Machine-learning estimates, not calculations

When I4/mmm TiH2(101) on Pm-3m FeCo(110) is calculated with estimated r²SCAN+rVV10, the work per unit area to separate the interface into two free surfaces is 3.45 J m⁻². We ran estimated r²SCAN+rVV10 on ZrRh3(100) covered by Co2AlSi2(01-11) and found that its work per unit area to separate the interface into two free surfaces is 4.93 J m⁻². We ran estimated r²SCAN+rVV10 on Ta4N5(100) covered by PdCoO2(01-15) and found that its work per unit area to separate the interface into two free surfaces is 3.12 J m⁻². We ran estimated r²SCAN+rVV10 on Ni(001) bonded to B-terminated Mo2B(001) (remark: this method has passed no lab check, and failed one on pairs that react) and found that its reversible work per unit area to separate the interface into two free surfaces is 4.52 J m⁻². We ran estimated r²SCAN+rVV10 on VH2(110) covered by Cu2GeTe3(010) and found that its work per unit area to separate the interface into two free surfaces is 1.1 J m⁻². We ran estimated r²SCAN+rVV10 on CoAl(110) covered by ZrTe3(10-1) and found that its work per unit area to separate the interface into two free surfaces is 1.71 J m⁻². When TiB2(0001) covered by Ti2N(110) is calculated with estimated r²SCAN+rVV10, the work per unit area to separate the interface into two free surfaces is 6.19 J m⁻². When P31c Ge3N4(10-10) on F-43m TiNiSn(110) is calculated with estimated r²SCAN+rVV10, the work per unit area to separate the interface into two free surfaces is 3.4 J m⁻². We ran estimated r²SCAN+rVV10 on LaMg3(100) covered by Y2BiO2(101) and found that its work per unit area to separate the interface into two free surfaces is 1.72 J m⁻². We ran estimated r²SCAN+rVV10 on Ti3AlN(100) covered by VNi3(112) and found that its work per unit area to separate the interface into two free surfaces is 4.05 J m⁻². We ran estimated r²SCAN+rVV10 on cubic HfO2(111) covered by Cd(0001) (remark: this method failed a lab check: work of separation) and found that its work per unit area to separate the interface into two free surfaces is 0.53 J m⁻². When I4/mcm Mo5Si3(110) on I41md NbP(001) is calculated with estimated r²SCAN+rVV10, the work per unit area to separate the interface into two free surfaces is 4.64 J m⁻². When Cmcm NiB(111) on P-62m Pd2Si(0001) is calculated with estimated r²SCAN+rVV10, the work per unit area to separate the interface into two free surfaces is 2.79 J m⁻². We ran estimated r²SCAN+rVV10 on Se(10-10) covered by Cu(100) (remark: this method failed a lab check: work of separation) and found that its work per unit area to separate the interface into two free surfaces is 1.8 J m⁻². We ran estimated r²SCAN+rVV10 on trigonal GeO2(10-10) covered by YAg(110) (remark: this method failed a lab check: work of separation) and found that its work per unit area to separate the interface into two free surfaces is 3.58 J m⁻². When CdGeAs2(100) covered by Ba2Nb5O9(001) is calculated with estimated r²SCAN+rVV10 (remark: this method failed a lab check: work of separation), the work per unit area to separate the interface into two free surfaces is 1.26 J m⁻². When BaWO4(001) covered by Mo2B(001) is calculated with estimated r²SCAN+rVV10 (remark: this method failed a lab check: work of separation), the work per unit area to separate the interface into two free surfaces is 1.54 J m⁻². We ran estimated r²SCAN+rVV10 on Rb2ZnCl4(010) covered by ZrB12(110) (remark: this method failed a lab check: work of separation) and found that its work per unit area to separate the interface into two free surfaces is 0.69 J m⁻². When Fm-3m NbN(100) on Cmcm TlI(001) is calculated with estimated r²SCAN+rVV10 (remark: this method failed a lab check: work of separation), the work per unit area to separate the interface into two free surfaces is 0.71 J m⁻². We ran estimated r²SCAN+rVV10 on YbSi2(11-20) covered by Cu3Sn(001) and found that its work per unit area to separate the interface into two free surfaces is 1.37 J m⁻². When SiC(111)A [F-43m] covered by Cd(10-10) is calculated with estimated r²SCAN+rVV10 (remark: this method failed a lab check: work of separation), the work per unit area to separate the interface into two free surfaces is 2.12 J m⁻². When ZrRu(100) covered by Ni3S2(01-12) is calculated with estimated r²SCAN+rVV10, the work per unit area to separate the interface into two free surfaces is 4.3 J m⁻². When BaZnOS(110) covered by α-W(110) is calculated with estimated r²SCAN+rVV10 (remark: this method failed a lab check: work of separation), the work per unit area to separate the interface into two free surfaces is 1.99 J m⁻². When Pmmn Cu3Al(021) on P41212 SiO2(101) is calculated with estimated r²SCAN+rVV10 (remark: this method failed a lab check: work of separation), the work per unit area to separate the interface into two free surfaces is 2.09 J m⁻².